ML-r2SCAN+rVV10 with HSE06 band edges predicts that the SrF2(111)/CaMgC2O6(10-14) interface has a hole barrier from the film into the substrate of -1.85 eV. ML-r2SCAN+rVV10 with HSE06 band edges predicts that the Sr2SnS4(010)/PtS(100) interface has a hole barrier from the film into the substrate of -1.44 eV. ML-r2SCAN+rVV10 with HSE06 band edges gives the Sb2S3(100)/RbGeI3(110) interface a hole barrier from the film into the substrate of -1.12 eV. ML-r2SCAN+rVV10 with HSE06 band edges predicts that the Cu2ZnGeSe4(101)/CuBSe2(103) interface, coincidence cell 3 has a hole barrier from the film into the substrate of 0.06 eV. ML-r2SCAN+rVV10 with HSE06 band edges predicts that the LaOBr(001)/GaP(100) interface has a hole barrier from the film into the substrate of -2.70 eV. ML-r2SCAN+rVV10 with HSE06 band edges gives the Ag2O3(010)/cubic ZnS(110) interface a hole barrier from the film into the substrate of -0.57 eV. ML-r2SCAN+rVV10 with HSE06 band edges predicts that the MgTa2O6(100)/Sb2Te3(0001) interface has a hole barrier from the film into the substrate of -3.85 eV. ML-r2SCAN+rVV10 with HSE06 band edges gives the TiO2(112) (I41/amd)/FeSi2(010) interface a hole barrier from the film into the substrate of -2.85 eV. ML-r2SCAN+rVV10 with HSE06 band edges predicts that the hexagonal CdS(10-10)/CsF(100) interface has a hole barrier from the film into the substrate of 2.44 eV. ML-r2SCAN+rVV10 with HSE06 band edges gives the NbO2(121)/AlAs(110) interface a hole barrier from the film into the substrate of -0.36 eV. ML-r2SCAN+rVV10 with HSE06 band edges predicts that the SrO(100)/YOF(01-12) interface has a hole barrier from the film into the substrate of 1.75 eV. ML-r2SCAN+rVV10 with HSE06 band edges gives P4/nmm LaOF(001) on P63/mmc MoTe2(0001) a hole barrier from the film into the substrate of -1.71 eV. ML-r2SCAN+rVV10 with HSE06 band edges gives P-3m1 CaZn2P2(10-11) on P21/c TaON(11-1) a hole barrier from the film into the substrate of 2.71 eV. ML-r2SCAN+rVV10 with HSE06 band edges predicts that R-3m KErTe2(10-14) on Fm-3m Tl2PtCl6(110), fit 2 (remark: 4f levels left out) has a hole barrier from the film into the substrate of 2.39 eV. ML-r2SCAN+rVV10 with HSE06 band edges predicts that the orthorhombic BaTiO3(010)/SiCe2N4(111) (Pn-3m) interface has a hole barrier from the film into the substrate of -2.25 eV. ML-r2SCAN+rVV10 with HSE06 band edges gives the Rb2Te(111)/BaSnO3(100) interface, coincidence cell 2 a hole barrier from the film into the substrate of 1.73 eV.